# Surrogate-model predictions for materials that may not exist

formula, symmetry, theory, m_e*[001] [m₀]
SrSnOTe, "Pnma, no. 62", ML-r²SCAN+rVV10, 1.4
K3ZrSeBrF4, "I4mm, no. 107", ML-r2SCAN, 3
Ca2YBiO6, "R3, no. 146", ML-r2SCAN, 0.8
Na5Ge2Sb5Te3S5, "R3, no. 146", ML-r²SCAN+rVV10, 0.6
Bi2Se6S7, "Amm2, no. 38", ML-r²SCAN+rVV10, 1.0
Mn2SiSe4, "Pnma, no. 62", ML-r2SCAN, 1.1
K4ScNp3S8, "R-3m, no. 166", ML-r²SCAN+rVV10, 0.9
KZnRhF6, "Imma, no. 74", ML-r2SCAN, 10
KNbSe2, P63/mmc, ML-r2SCAN, 0.5
SrCu2HgPbF11, P-1, ML-r2SCAN, 9
PbCd5O4(BO3)2, "Pnma, no. 62", ML-r2SCAN, 0.3
Rb3Sc3HfS8, R-3m, ML-r²SCAN+rVV10, 1.4